Calculated results with some random noise added

Formula	Case	Functional	Binding energy (positive if they attract) (Sc_Si(-1) + v_C(0) → Sc_Si–v_C(-1)) [eV]
4H-SiC	scandium replacing a silicon atom next to a vacancy on the carbon site	approximate HSE06	2.33